Surrogate-model predictions

ML-predicted HSE06 predicts that the B-Zr pair (BSi–ZrSi) in 4H-SiC has an E_bind (energy released on pairing) for (B_Si-Zr_Si)⁻¹ from B_Si⁻¹ + Zr_Si⁰ of 0.23 eV. ML-estimated HSE06 gives Te on O's site next to Ti on Hf's site in monoclinic HfO2 (space group P21/c) an E_bind (energy released on pairing) for (Te_O-Ti_Hf)⁻¹ from Te_O⁰ + Ti_Hf⁻¹ of 0.94 eV. surrogate HSE06 predicts that the Ta-C pair (Ta_Zr–C_i) in monoclinic ZrO2 has an E_bind (energy released on pairing) for EF at midgap of -0.46 eV. surrogate HSE06 gives a gallium divacancy (VGa–VGa) in wurtzite GaN an E_bind (energy released on pairing) for EF at the VBM of 0.63 eV.